Approximate values: calculated results with some random noise added.

Here the interface segregation energy E_seg with respect to bulk Si for Te in place of Ge or Si at the interface of Ge on Si(110) (0.8×10¹⁴ per cm²) is given by approximate r²SCAN as -0.2 eV.
The approximate HSE06 interface segregation energy E_seg with respect to bulk Ge for Si₀.₅Ge₀.₅ on Ge(001) with a substitutional Be impurity (Ge or Si site) at the interface (1.55×10¹⁴ cm⁻²) (remark: the alloy is an ordered stand-in) is about 0.09 eV.
Within the approximate r²SCAN approximation, the ΔE_seg (GaAs bulk → interface) for substitutional C on the As or P site at the In₀.₅Ga₀.₅P/GaAs(001) heterointerface (1.56×10¹⁴ cm⁻²) takes the value about -0.05 eV.
If approximate r²SCAN is used for Te in place of Ge or Si at the interface of Si0.5Ge0.5 on Si(110) (1.19×10¹⁴ per cm²) (remark: the alloy is an ordered stand-in), the resulting ΔE_seg (Si₀.₅Ge₀.₅ bulk → interface) is 0.00 eV.
In approximate HSE06, the ΔE_seg (Al₀.₂₅Ga₀.₇₅N bulk → interface) associated with bismuth occupying the nitrogen site at the boundary between the Al₀.₂₅Ga₀.₇₅N layer and the underlying GaN(0001) (2.85×10¹⁴ cm⁻²) is -0.45 eV.
Our approximate r²SCAN estimate of the ΔE_seg (GaSb bulk → interface) for phosphorus occupying the antimony site at the boundary between the InAs layer and the underlying GaSb(001) (0.66×10¹⁴ cm⁻²) is -0.07 eV.
Turning to interstitial Cu at the In₀.₂₅Ga₀.₇₅As/GaAs(001) interface (1.56×10¹⁴ cm⁻²), the approximate HSE06 ΔE_seg (GaAs bulk → interface) amounts to about -0.19 eV.
For the ΔE_seg (Al₀.₂₅Ga₀.₇₅N bulk → interface) of substitutional Mg on the Al or Ga site at the Al₀.₂₅Ga₀.₇₅N/GaN(0001) heterointerface (2.85×10¹⁴ cm⁻²), approximate r²SCAN yields -0.1 eV.
The entry for nitrogen occupying the arsenic site at the boundary between the In₀.₅Al₀.₅As layer and the underlying In₀.₅Ga₀.₅As(001) (1.44×10¹⁴ cm⁻²) records the approximate r²SCAN ΔE_seg (In₀.₅Al₀.₅As bulk → interface) as 0.00 eV.
The value we adopt for the approximate r²SCAN ΔE_seg (GaN bulk → interface) of substitutional Zn on the Al or Ga site at the Al₀.₂₅Ga₀.₇₅N/GaN(0001) heterointerface (2.85×10¹⁴ cm⁻²) is about -0.01 eV.
According to approximate r²SCAN, the ΔE_seg (In₀.₂₅Ga₀.₇₅N bulk → interface) for substitutional Sc on the Ga or In site at the In₀.₂₅Ga₀.₇₅N/GaN(0001) heterointerface (2.85×10¹⁴ cm⁻²) (remark: a nearly equal site gives another shift) equals about 0.00 eV.
For substitutional B on the Al or Ga site at the Al₀.₅Ga₀.₅As/GaAs(001) heterointerface (0.78×10¹⁴ cm⁻²), the ΔE_seg (Al₀.₅Ga₀.₅As bulk → interface) expected from approximate r²SCAN is about -0.07 eV.
